Output of a DFT surrogate (not first-principles results):

| compound | method | remark | result |
|---|---|---|---|
| amorphous ZrO<sub>2</sub>–crystalline Al<sub>3</sub>Cd interface | ML-DFT-r2SCAN | a learned potential made the glass; this method failed a lab check | effective gate work function φ<sub>m</sub>,eff 3.6 eV |
| interface between amorphous Hf<sub>0.5</sub>Nd<sub>0.5</sub>O<sub>1.5</sub>N<sub>0.17</sub> and 4H-SiC | ML-r2SCAN with hybrid band edges | a learned potential made the glass; this method failed a lab check; 4f levels left out | E<sub>c</sub>(Hf<sub>0.5</sub>Nd<sub>0.5</sub>O<sub>1.5</sub>N<sub>0.17</sub>) - E<sub>c</sub>(4H-SiC) 0.4 eV |
| Zn0.375Cd0.625Se/Hg0.5Zn0.3125Cd0.0625Mg0.125S on InP(001) | ML-HSE06 + SOC | this method failed a lab check | E<sub>c</sub>(Hg<sub>0.5</sub>Zn<sub>0.3125</sub>Cd<sub>0.0625</sub>Mg<sub>0.125</sub>S) - E<sub>c</sub>(Zn<sub>0.375</sub>Cd<sub>0.625</sub>Se) -0.4 eV |
| Sr0.5Pb0.5HfO3/PbZr0.75Sn0.25O3 on CaZrO3(001) | an ML model of a dielectric-dependent hybrid + SOC | this method failed a lab check | E<sub>v</sub>(Sr<sub>0.5</sub>Pb<sub>0.5</sub>HfO<sub>3</sub>) - E<sub>v</sub>(PbZr<sub>0.75</sub>Sn<sub>0.25</sub>O<sub>3</sub>) 0.1 eV |